crystal, space group, functional, transverse contraction ratio
Pt₅SiU₃, "Ima2, #46", ML-r²SCAN, 0.371
InPdPt₂, "Cm, #8", ML-r²SCAN, 0.364
Ga₂Nb₄Ta₂Zn₃, "P6̄m2, #187", ML-r²SCAN, 0.272
BiCuSr, "F4̄3m, #216", ML-r²SCAN, 0.245